rhombohedral Hf2OsC in R-3m by ML-r²SCAN → predicted E_gap 0.00 eV
tetragonal Cd4ZnIn in I-4 by ML-r²SCAN → predicted E_gap 0.00 eV
triclinic Cs7ScAs8Br16 in P1 by ML-r2SCAN+rVV10 → predicted E_gap 1.54 eV
Na6MgCd8Al8As16 in P1 by ML-r²SCAN → predicted E_gap 1.14 eV